# Surrogate-model predictions for materials that may not exist (not simulated directly)

BeAl2SiO6 (P21/c) by ML-r²SCAN => directionally averaged lattice thermal conductivity κl at 300 K for a monoisotopic composition (Peierls–Boltzmann equation, r2SCAN) 24.2 W/(m·K)
Na3VO4 (P-3m1), at 300 K by ML-r²SCAN => isotopically pure lattice thermal conductivity 2.31 W/(m·K)
orthorhombic MgSc2O4 (Cmcm) by ML-r²SCAN => directionally averaged lattice thermal conductivity κl at 300 K for a monoisotopic composition (Peierls–Boltzmann equation, r2SCAN) 7.0 W/(m·K)
monoclinic Mg7ZnGe9S26 (P21), at 300 K by ML-r2SCAN+rVV10 => isotopically pure lattice thermal conductivity 2.62 W/(m·K)
monoclinic Cs4Ba3Mn6Bi8Sb4 (P21/m) by ML-r2SCAN+rVV10 => directionally averaged lattice thermal conductivity κl at 300 K for a monoisotopic composition (Peierls–Boltzmann equation, r2SCAN) 0.57 W/(m·K)
KNa3Cu2P2 (Pm), temperature: 300 by ML-r2SCAN+rVV10 => directionally averaged lattice thermal conductivity κl at 300 K for a monoisotopic composition (Peierls–Boltzmann equation, r2SCAN) 1.72 W/(m·K)
Li6Al3TaF20 (Cmm2), at 300 K by ML-r²SCAN => isotopically pure lattice thermal conductivity 1.89 W/(m·K)
AgCrAl2S4 (I-4) by ML-r²SCAN => directionally averaged lattice thermal conductivity κl at 300 K for a monoisotopic composition (Peierls–Boltzmann equation, r2SCAN) 2.85 W/(m·K)
NiPtF6 (R-3), at 300 K by ML-r2SCAN+U => isotopically pure lattice thermal conductivity 11.6 W/(m·K)
monoclinic Ca2Mg3PtO6 (C2/m), at 300 K by ML-r²SCAN => isotopically pure lattice thermal conductivity 8.4 W/(m·K)
orthorhombic CsRb2VTe4 (Pnma), temperature: 300 by ML-r2SCAN+rVV10 => directionally averaged lattice thermal conductivity κl at 300 K for a monoisotopic composition (Peierls–Boltzmann equation, r2SCAN) 0.240 W/(m·K)
rhombohedral Sr3Nb2O8 (R-3c), at 300 K by ML-r2SCAN+rVV10 => isotopically pure lattice thermal conductivity 1.79 W/(m·K)
tetragonal yttrium arsenate (I41/amd) by ML-r²SCAN => directionally averaged lattice thermal conductivity κl at 300 K for a monoisotopic composition (Peierls–Boltzmann equation, r2SCAN) 12.9 W/(m·K)
triclinic La4V4Fe4O19 (P-1), at 300 K by ML-r2SCAN+U => isotopically pure lattice thermal conductivity 3.00 W/(m·K)
BiPaS4 (C2/m) by ML-r2SCAN+rVV10 => directionally averaged lattice thermal conductivity κl at 300 K for a monoisotopic composition (Peierls–Boltzmann equation, r2SCAN) 4.2 W/(m·K)
MgCoIO6 (P312), at 300 K by ML-r²SCAN => isotopically pure lattice thermal conductivity 16.3 W/(m·K)